Estimates for ideal, clean interfaces

P4/nmm CaHI(001)/I-42d ZnSiAs₂(100) interface by ML-estimated r²SCAN+rVV10 → work of separation 0.2 J/m²
Immm RbO(001)/P4/nmm BaZrN₂(001) interface by ML-estimated r²SCAN+rVV10 → work of separation 0.4 J/m²
P-6m2 WN(10-12)/P6₃/mmc CuS(0001) interface by ML-estimated r²SCAN+rVV10 → work of separation 3.2 J/m²
Fm-3m KI(100)/I-42m NiSi₃P₄(100) interface by ML-estimated r²SCAN+rVV10 → work of separation 0.3 J/m²